* C7H5O2Br (P21): ML-r2SCAN with spin–orbit coupling coefficient α of the SOC-induced valence-band spin splitting 0.0840 eV Å